Machine-learning estimates, not calculations

formula; method; remark; result
I4/mcm Ba3SiO5(110) on Im-3 CoSb3(110); ML-estimated r2SCAN+rVV10; -; ideal work of separation (W_sep) 1.2 J/m^2
rhombohedral MoB2(01-12) on top of orthorhombic TlAgTe(101); ML-estimated r2SCAN+rVV10; this method failed a lab check: work of separation; ideal work of separation (W_sep) 1.4 J/m^2
hexagonal Nb5N6(0001) on top of cubic MgAu(110); ML-estimated r2SCAN+rVV10; -; ideal work of separation (W_sep) 2 J/m^2
V(110)/WB(112) interface; ML-estimated r2SCAN+rVV10; this method has passed no lab check, and failed one on pairs that react; separation work 5.5 J/m^2
orthorhombic PdSi(101) on top of hexagonal CaAgP(10-10); ML-estimated r2SCAN+rVV10; this method failed a lab check: work of separation; ideal work of separation (W_sep) 2.1 J/m^2
I41/amd GdVO4(110) on Pmc21 AlGaN2(010) [wurtzite (10-10)]; ML-estimated r2SCAN+rVV10; -; ideal work of separation (W_sep) 1 J/m^2
3C-Ag(111) on top of face-centered cubic Au(110); ML-estimated r2SCAN+rVV10; -; ideal work of separation (W_sep) 2.3 J/m^2
fluorite-type PtIn2(110) on top of cubic Ir(110); ML-estimated r2SCAN+rVV10; -; ideal work of separation (W_sep) 3.7 J/m^2
Ag(001)/YB6(111) interface; ML-estimated r2SCAN+rVV10; this method has passed no lab check, and failed one on pairs that react; separation work 1.5 J/m^2
Imm2 Cu2GeTe3(010) on P6/mmm YB2(10-10); ML-estimated r2SCAN+rVV10; -; ideal work of separation (W_sep) 2 J/m^2
hexagonal NbB2(0001) on top of body-centered cubic Ta(111); ML-estimated r2SCAN+rVV10; -; ideal work of separation (W_sep) 5 J/m^2
B2 SmRh(111) on top of hexagonal Ti(10-10); ML-estimated r2SCAN+rVV10; -; ideal work of separation (W_sep) 4.2 J/m^2
TaN(10-10) (P-62m) on top of bcc Cs(110); ML-estimated r2SCAN+rVV10; -; ideal work of separation (W_sep) 1.1 J/m^2
orthorhombic Ta3S2(010) on top of tetragonal BiOF(001); ML-estimated r2SCAN+rVV10; this method failed a lab check: work of separation; ideal work of separation (W_sep) 0.3 J/m^2
Fm-3m Pt(111) on Fm-3m NaH(100); ML-estimated r2SCAN+rVV10; this method failed a lab check: work of separation; ideal work of separation (W_sep) 1.8 J/m^2
hexagonal BeO(11-20) on top of cubic GeTe(110); ML-estimated r2SCAN+rVV10; -; ideal work of separation (W_sep) 0.3 J/m^2
hexagonal Mg(0001) on top of pyrite-type PdAs2(110); ML-estimated r2SCAN+rVV10; -; ideal work of separation (W_sep) 1.9 J/m^2
cubic TiN(100) on top of cubic Fe(110); ML-estimated r2SCAN+rVV10; -; ideal work of separation (W_sep) 2.7 J/m^2
P63/mmc Er(0001) on F-43m InSb(111)A; ML-estimated r2SCAN+rVV10; this method failed a lab check: work of separation; ideal work of separation (W_sep) 2.2 J/m^2
WC-type ZrTe(10-10) on top of orthorhombic Ba2PdF6(100); ML-estimated r2SCAN+rVV10; this method failed a lab check: work of separation; ideal work of separation (W_sep) 0.7 J/m^2
tetragonal FePt(101) on top of cubic LaH2(111); ML-estimated r2SCAN+rVV10; -; ideal work of separation (W_sep) 2.6 J/m^2
P4/mbm Mo3B2(100) on Pm-3m CsPbF3(110); ML-estimated r2SCAN+rVV10; this method failed a lab check: work of separation; ideal work of separation (W_sep) 1.2 J/m^2
L12 NbRh3(100) on top of face-centered cubic Pd(100); ML-estimated r2SCAN+rVV10; -; ideal work of separation (W_sep) 5.9 J/m^2
hexagonal Tb(10-10) on top of cubic LiCl(100); ML-estimated r2SCAN+rVV10; this method failed a lab check: work of separation; ideal work of separation (W_sep) 0.4 J/m^2